La6Rh3P [P21/m] by ML-hybrid DFT (HSE06) -> predicted bandgap 0.0 eV
Co(0001) in contact with Bi2O3(−101) by ML-r²SCAN+rVV10 with HSE06 band edges -> n-type Schottky barrier height 1.4 eV